Machine-learning estimates for known or invented materials

orthorhombic Ba$_2$AgAu$_3$ in Fmmm, orthorhombic
functional: ML-r²SCAN
compression modulus: 47.8 GPa

monoclinic Na$_3$In(NO$_3$)(As$_2$O$_7$)·3H$_2$O in P2$_1$/m, monoclinic
functional: ML-r²SCAN
compression modulus: 39.9 GPa